Surrogate-model predictions

R-3m Bi2Se3(0001) on Immm Li2PdO2(001) / surrogate r²SCAN+rVV10 / ideal work of separation (W_sep): 0.39 J m⁻²
cubic SrMg(110) deposited on cubic La2Hf2O7(110) / surrogate r²SCAN+rVV10 (remark: this method failed a lab check: work of separation) / ideal work of separation (W_sep): 0.75 J m⁻²
Fd-3m Bi2Ir2O7(111) on P-62m CaAgAs(10-10) / surrogate r²SCAN+rVV10 (remark: this method failed a lab check: work of separation) / ideal work of separation (W_sep): 1.82 J m⁻²
Fm-3m Ca(110) on Ia-3 Pr2O3(110) / surrogate r²SCAN+rVV10 (remark: this method failed a lab check: work of separation) / ideal work of separation (W_sep): 1.42 J m⁻²
hexagonal YCu5(0001) deposited on loellingite FeAs2(101) / surrogate r²SCAN+rVV10 (remark: this method failed a lab check: work of separation) / ideal work of separation (W_sep): 2.8 J m⁻²
tetragonal MnF2(110) deposited on monoclinic MgWO4(11-1) / surrogate r²SCAN+rVV10 / ideal work of separation (W_sep): 1.01 J m⁻²
zinc-blende AlSb(111)B deposited on monoclinic Ga4GeO8(20-1) / surrogate r²SCAN+rVV10 / ideal work of separation (W_sep): 0.81 J m⁻²
α-Mg3Sb2(0001) deposited on cubic LaAlO3(110) / surrogate r²SCAN+rVV10 / ideal work of separation (W_sep): 1.25 J m⁻²
P6/mmm YB2(10-11) on I4/mmm In(001) / surrogate r²SCAN+rVV10 / ideal work of separation (W_sep): 1.84 J m⁻²
Fm-3m Pt(111) on I-42d CuBS2(110) / surrogate r²SCAN+rVV10 (remark: this method failed a lab check: work of separation) / ideal work of separation (W_sep): 1.73 J m⁻²
orthorhombic BeSiN2(100) deposited on zircon-type HfSiO4(110) / surrogate r²SCAN+rVV10 / ideal work of separation (W_sep): 1.23 J m⁻²
cubic SrHg(100) deposited on δ-NbN(100) / surrogate r²SCAN+rVV10 / ideal work of separation (W_sep): 1.25 J m⁻²